Calculated results with some random noise added

At the approximate HSE level, the N-Y pair (N_{O}–Y_{Hf}) in polar orthorhombic HfO2 [No. 29] shows a binding energy (positive if they attract) (Fermi level at mid-gap) of 0.02 eV.

According to approximate HSE, the Ti-Zr pair (Ti_{Al}–Zr_{Al}) in alpha-Al2O3 [No. 167] has a binding energy (positive if they attract) (Ti_Al(+1) + Zr_Al(+1) → Ti_Al–Zr_Al(+2)) of -0.44 eV.

At the approximate HSE level, the Sb-Sb pair (Sb_{Ge}–Sb_{Ge}) in rutile GeO2 shows a binding energy (positive if they attract) (Sb_Ge(+1) + Sb_Ge(+1) → Sb_Ge–Sb_Ge(+2)) of -0.53 eV.

At the approximate HSE level, the Ge-Zn pair (Ge_{Si}–Zn_{Si}) in Si shows a binding energy (positive if they attract) (between neutral defects) of 0.74 eV.

At the approximate HSE level, As on Si's site next to Ge on Si's site in alpha-quartz SiO2 [P3221] shows a binding energy (positive if they attract) (As_Si(+1) + Ge_Si(0) → As_Si–Ge_Si(+1)) of -0.18 eV.

At the approximate HSE level, the Cl-C pair (Cl_{C}–C_{i}) in 4H-SiC (remark: Cl_C–C_i(0) has rearranged away from the named sites) shows a binding energy (positive if they attract) (Cl_C(0) + C_i(0) → Cl_C–C_i(0)) of 3.38 eV.

According to approximate HSE, Cl on O's site next to Ta on Zr's site in monoclinic ZrO2 [P21/c] (remark: the host may rearrange around Cl_O(+3)) has a binding energy (positive if they attract) (Cl_O(+3) + Ta_Zr(+1) → Cl_O–Ta_Zr(+4)) of -0.72 eV.

At the approximate HSE level, the Mg-vacancy pair (Mg_{B}–V_{B}) in hexagonal BN (remark: Mg_B–v_B(0) can rearrange into a lower defect; Mg_B–v_B(0) has rearranged away from the named sites; Mg_B–v_B can rearrange into a lower defect; v_B can rearrange into a lower defect) shows a binding energy (positive if they attract) (between neutral defects) of 3.04 eV.